{"formula": "In₅Cu₆", "sg": "Cmmm", "xc": "ML-r2SCAN", "λ at the reflectance dip [nm]": 629}
{"formula": "Sn₂Mg₂Ni₃", "sg": "R-3m", "xc": "ML-r2SCAN", "λ at the reflectance dip [nm]": 465}
{"formula": "Cu6H9Pd2Pt4", "sg": "Cmmm", "xc": "ML-r2SCAN", "λ at the reflectance dip [nm]": 544}
{"formula": "Pt₅RhSc₂", "sg": "P6₃cm", "xc": "ML-r2SCAN", "λ at the reflectance dip [nm]": 658}
{"formula": "In₂AuPdBa", "sg": "P4/nmm", "xc": "ML-r2SCAN", "λ at the reflectance dip [nm]": 475}
{"formula": "Rh₂ScCs₂Se₇", "sg": "P-3m1", "xc": "ML-r2SCAN+rVV10", "λ at the reflectance dip [nm]": 524}
{"formula": "Rh₃Pt₃Ga₁₆Y₁₂Ca₆", "sg": "P-42m", "xc": "ML-r2SCAN", "λ at the reflectance dip [nm]": 487}
{"formula": "PtPd₂Co", "sg": "P4mm", "xc": "ML-r2SCAN", "λ at the reflectance dip [nm]": 477}
{"formula": "Sc8PTe3Se3", "sg": "R-3m", "xc": "ML-r2SCAN", "λ at the reflectance dip [nm]": 436}
{"formula": "Ag6Al5", "sg": "Cmmm", "xc": "ML-r2SCAN", "λ at the reflectance dip [nm]": 533}
{"formula": "Pt₂Ga₂Zn₂Mg₂SO", "sg": "I-4m2", "xc": "ML-r2SCAN", "λ at the reflectance dip [nm]": 449}
{"formula": "Pt₂SnZn₃Sc₂La₇", "sg": "P-3", "xc": "ML-r2SCAN", "λ at the reflectance dip [nm]": 461}
{"formula": "CuIrYLa", "sg": "F-43m", "xc": "ML-r2SCAN", "λ at the reflectance dip [nm]": 613}
{"formula": "Heusler AlPt₂Sc", "xc": "ML-r2SCAN", "λ at the reflectance dip [nm]": 450}
{"formula": "NbPt2Zn2", "sg": "Cmmm", "xc": "ML-r2SCAN", "λ at the reflectance dip [nm]": 449}
{"formula": "Ru₂Fe₄Al₉Ti₃", "sg": "Fmmm", "xc": "ML-r2SCAN", "λ at the reflectance dip [nm]": 450}
{"formula": "RhCu₂Ga₂Hf₈Ca₃", "sg": "Imm2", "xc": "ML-r2SCAN", "λ at the reflectance dip [nm]": 476}
{"formula": "BiRuPd₂", "sg": "Fm-3m", "xc": "ML-r2SCAN", "λ at the reflectance dip [nm]": 492}
{"formula": "RePt₆Mn", "sg": "P4/mmm", "xc": "ML-r2SCAN", "λ at the reflectance dip [nm]": 568}
{"formula": "Hf2Ni4SnAl", "sg": "P-3m1", "xc": "ML-r2SCAN", "λ at the reflectance dip [nm]": 605}
{"formula": "Bi₃CaRa₄O₁₂", "sg": "C2/m", "xc": "ML-r2SCAN", "λ at the reflectance dip [nm]": 500}
{"formula": "Cu₂Ag₄Sr₃", "sg": "C2/m", "xc": "ML-r2SCAN", "λ at the reflectance dip [nm]": 682}
{"formula": "AlPt6B2", "sg": "P6/mmm", "xc": "ML-r2SCAN", "λ at the reflectance dip [nm]": 586}
{"formula": "Ni22H16AgN2O8S8", "sg": "P-1", "xc": "ML-r2SCAN+rVV10", "λ at the reflectance dip [nm]": 483}
{"formula": "GaAlU₃Th₃Ge₆", "sg": "P-3m1", "xc": "ML-r2SCAN", "λ at the reflectance dip [nm]": 524}
{"formula": "RhYZrSi", "sg": "F-43m", "xc": "ML-r2SCAN", "λ at the reflectance dip [nm]": 578}
{"formula": "Ca3Mg2Zn", "sg": "P4/mmm", "xc": "ML-r2SCAN", "λ at the reflectance dip [nm]": 588}
{"formula": "NiSc₂H₆", "sg": "I4/mmm", "xc": "ML-r2SCAN", "λ at the reflectance dip [nm]": 549}
{"formula": "TaNb9", "sg": "P4/mmm", "xc": "ML-r2SCAN", "λ at the reflectance dip [nm]": 559}
{"formula": "Au₂Cu₄Zn₆Al₁₂MnTa₂", "sg": "P-4m2", "xc": "ML-r2SCAN", "λ at the reflectance dip [nm]": 561}
{"formula": "Ba₂As₃AlGe₄", "sg": "P2/m", "xc": "ML-r2SCAN", "λ at the reflectance dip [nm]": 578}
{"formula": "Hg₃AgZr₄", "sg": "I4/mmm", "xc": "ML-r2SCAN", "λ at the reflectance dip [nm]": 505}